# Values estimated by a neural network for real and hypothetical materials

ML-r2SCAN run on rhombohedral CuGaTiS (R3m) (remark: without LO-TO splitting) finished: highest Γ-point phonon frequency = 364 cm^-1
ML-r²SCAN with HSE06 band edges run on HfZn2–Si(111) interface, with Ge segregation (remark: this method failed a lab check) finished: n-type Schottky barrier height = 0.38 eV
ML-r²SCAN+rVV10 with HSE06 band edges run on Pt(001)/LiAlO2(100) finished: n-type Schottky barrier height = 3.06 eV
an ML model of a dielectric-dependent hybrid+SOC run on β-AlIn0.25Ga0.75O3/β-Al1.25In0.5Ga0.25O3 heterojunction, pseudomorphic on β-Al0.5Ga1.5O3(−201) (remark: this method failed a lab check) finished: valence band offset E_v(first layer) − E_v(second layer) = -0.18 eV
ML-r2SCAN run on tetragonal Ta9Ir8CuGa2Pb7 (I-4m2), temperature: 300 finished: r2SCAN-BTE orientationally averaged lattice thermal conductivity at 300 K in the isotopically pure limit = 8.9 W/m·K
ML-r²SCAN+rVV10 with HSE06 band edges run on β-Ta2N(10-10) on top of orthorhombic Sc2S3(001) (remark: this method failed a lab check) finished: n-type Schottky barrier height = 0.18 eV
ML-r²SCAN+rVV10 run on orthorhombic Ca2SiO4 (Pnma), (1 0 1) slab, from the bulk band edges finished: ionisation energy = 4.70 eV
ML-r²SCAN with HSE06 band edges run on PdH on Si(110) (remark: this method failed a lab check) finished: n-type Schottky barrier height = 0.60 eV
ML-PBEsol+SOC run on cubic ordered Ba0.875Ca0.125 (Fm-3m) finished: room-temperature resistivity = 66 uOhm cm
ML-HSE06 run on monoclinic Sr4YO(BO3)3 (Cm) finished: estimated energy band gap = 5.80 eV
an ML model of the study of adsorption in HSE06+D4 (starting from r²SCAN's structures) run on tetragonal Sr2Rh2Pt2P3 (I-4m2), (2 1 3) slab finished: HSE06-D4 adsorption energy of H2O = -0.90 eV
ML-HSE06 run on triclinic ordered Ga1.5Al0.5O3 (P-1), aluminum-site magnesium (remark: further charges may be stable) finished: acceptor level (0/1−) above E_v = 0.65 eV
ML-r²SCAN+rVV10 run on orthorhombic RbAg2NaCl4 (Cmcm) finished: hole effective mass = 1.59 mₑ
ML-r²SCAN+rVV10 run on tetragonal AlGaAs2(001) [zincblende (100)] on orthorhombic Sr3Sn2O7(100) (remark: this method failed a lab check) finished: work of separation = 1.07 J/m2
ML-r2SCAN run on amorphous 74.2GeO2·17La2O3·8.8Y2O3 (remark: a learned potential made the glass) finished: energy of formation (E_form) = -2.75 eV per atom
ML-r2SCAN run on cubic Mg3Pt4Bi (Im-3m) finished: heat of formation = -0.59 eV per atom
ML-r2SCAN run on Pt3Cu2Ga (P-3m1), (10-10) surface finished: surface energy = 1.77 J/m2
ML-r2SCAN run on monoclinic W3Al2GeP3 (C2), (1 0 0) slab finished: vacuum work function = 4.62 eV
ML-r²SCAN+rVV10 run on Hf(0001)/1L-SnSe2 finished: unrelaxed work of adhesion = 6.79 J/m2
ML-r2SCAN run on amorphous Ta33B67 (remark: a learned potential made the glass; the modulus is about 15% above a fully relaxed glass's) finished: Young's modulus (Y) = 290 GPa
ML-r²SCAN with HSE06 band edges run on ScIn3 on H-terminated diamond(111) (remark: this method failed a lab check) finished: n-type Schottky barrier height = 4.72 eV
ML-r2SCAN run on orthorhombic PrRhGe2 (Cmcm) finished: bulk modulus B = 110 GPa
ML-r²SCAN+rVV10 run on amorphous Ni19Sb31Te50 (remark: a learned potential made the glass) finished: gravimetric density = 6.00 g/cm³
ML-r²SCAN+U run on tetragonal TmFe2As3O12 (P4/mmm), neutral iron monovacancy, Fe-rich regime finished: defect formation energy = 9.20 eV